These calculated values have been blurred a little, so none is exact.

For the complex formed by substitutional W on the Hf site and substitutional Al on the Zr site in HfZrO₄ (Pc, an ordered alloy), we find the approximate HSE06 transition level below conduction band (-2/-3) to be 0.46 eV.
The approximate HSE06 prediction for the transition level below conduction band (+2/+1) of the complex formed by a vacancy on the O sublattice and a vacancy on the Hf sublattice in monoclinic HfO₂ (P2₁/c) (remark: the host may rearrange around v_Hf–v_O(+2); a lower state of v_Hf–v_O(+2) may be missing; the host may rearrange around v_Hf–v_O(+1)) is about 4.8 eV.
When the complex formed by substitutional Ti on the Ga site and substitutional Ca on the Ga site in β-Ga₂O₃ (C2/m) (remark: at or just beyond a band edge in HSE06) is treated with approximate PBE0, the transition level below conduction band (0/-1) is about 0.12 eV.
Next is the complex formed by substitutional Hf on the Si site and substitutional C on the O site in α-quartz SiO₂ (P3₂21) (remark: C_O–Hf_Si(+4) can rearrange into a lower defect; C_O–Hf_Si(+4) has rearranged away from the named sites; C_O–Hf_Si(+4) may not be converged; C_O–Hf_Si(+3) has rearranged away from the named sites; C_O–Hf_Si(+3) may not be converged; the host may rearrange around C_O–Hf_Si(+3); the host may rearrange around C_O–Hf_Si(+4)), where approximate HSE06 puts the transition level below conduction band (+4/+3) at 7.3 eV.
